| Compound | Theory | Remark | Formation energy [eV per atom] |
|---|---|---|---|
| non-crystalline Ga₀.₅₉Si₀.₂₃Se₀.₁₈ | ML-r2SCAN+D3 | a learned potential made the glass | -0.3 |
| amorphous Ga15As9Se62Te14 | ML-r2SCAN+D3 | a learned potential made the glass | -0.2 |